ML estimates for possibly hypothetical materials (not calculations):

Calculations on MgRhAgIn (space group F-43m) with ML-r2SCAN meta-GGA yield a predicted E_g of 0.00 eV. Calculations on Sr5Sn4 (space group Pnma) with ML-r2SCAN meta-GGA yield a predicted E_g of 0.00 eV. Calculations on Ta2MoC2 (space group R3m) with ML-r2SCAN meta-GGA yield a predicted E_g of 0.00 eV. Calculations on Pd3PtS4 (space group P42/m) with ML-vdW-DF-cx yield a predicted E_g of 0.00 eV. Calculations on SrTi4Hg3Te4O24 (space group C2/m) with ML-r2SCAN meta-GGA yield a predicted E_g of 2.21 eV. With ML-r2SCAN+U, we obtain for Li5Co3O8 (space group P1) a predicted E_g of 1.49 eV. Calculations on Ca4ZrTiPd2PbO12 (space group Cc) with ML-r2SCAN meta-GGA yield a predicted E_g of 1.16 eV. Calculations on K2SrFe3Te2O12 (space group Pmm2) with ML-r2SCAN+U yield a predicted E_g of 0.90 eV. Calculations on CsSnSbF6 (space group P3) with ML-optB86b-vdW yield a predicted E_g of 4.09 eV. With ML-r2SCAN+rVV10, we obtain for Ag8Hg3Sn4VSe16 (space group P1) a predicted E_g of 0.00 eV. Calculations on Ba2Yb2Cd3PI11 (space group C2/c) with ML-r2SCAN+rVV10 yield a predicted E_g of 0.48 eV. With ML-r2SCAN meta-GGA, we obtain for BeSi2GeB2O10 (space group P-1) a predicted E_g of 5.70 eV. With ML-r2SCAN meta-GGA, we obtain for Sr3PtGa3Al2 (space group P-62m) a predicted E_g of 0.00 eV. Calculations on NaZrSb (space group P4/nmm) with ML-r2SCAN+D4 yield a predicted E_g of 0.00 eV. Calculations on V2Ir3Ga (space group P63/mmc) with ML-r2SCAN meta-GGA yield a predicted E_g of 0.00 eV. With ML-r2SCAN meta-GGA, we obtain for ordered Mg0.125Cd0.875B2C2 (space group P4/m) a predicted E_g of 0.35 eV. With ML-r2SCAN meta-GGA, we obtain for Sc4SiS3 (space group I4/mmm) a predicted E_g of 0.00 eV. Calculations on SrCaSi (space group P63/mmc) with ML-r2SCAN meta-GGA yield a predicted E_g of 0.28 eV. With ML-r2SCAN+rVV10, we obtain for V3(P2Te6)2 (space group C2) a predicted E_g of 0.00 eV. Calculations on gallium orthoniobate (space group I41md) with ML-r2SCAN meta-GGA yield a predicted E_g of 2.49 eV. With ML-r2SCAN meta-GGA, we obtain for C32H32N6O2 (space group P-1) a predicted E_g of 2.58 eV. Calculations on W3Ru3Ir2 (space group Pmmm) with ML-r2SCAN meta-GGA yield a predicted E_g of 0.00 eV. With ML-r2SCAN+rVV10, we obtain for LaMg2MnGaP4 (space group P3) a predicted E_g of 0.67 eV. With ML-r2SCAN meta-GGA, we obtain for Y2Si4Ge9Pt4 (space group P2221) a predicted E_g of 0.00 eV. With ML-r2SCAN meta-GGA, we obtain for Ge6Mo (space group Cmmm) a predicted E_g of 0.00 eV. With ML-r2SCAN+rVV10, we obtain for LaGa3Ge3 (space group R-3) a predicted E_g of 0.00 eV. Calculations on Co5As2 (space group P63cm) with ML-r2SCAN meta-GGA yield a predicted E_g of 0.00 eV. Calculations on Be10Zn10Ge2Si18AsN39 (space group P1) with ML-r2SCAN meta-GGA yield a predicted E_g of 3.61 eV. With ML-r2SCAN+U+rVV10, we obtain for WP4O12 (space group C2/m) a predicted E_g of 2.16 eV. Calculations on SrMg3S4 (space group I-42m) with ML-r2SCAN meta-GGA yield a predicted E_g of 3.47 eV. With ML-r2SCAN+rVV10, we obtain for Ba4AuBi2 (space group R-3m) a predicted E_g of 0.00 eV. With ML-r2SCAN+D4, we obtain for ScAsSe3 (space group P21/m) a predicted E_g of 0.83 eV.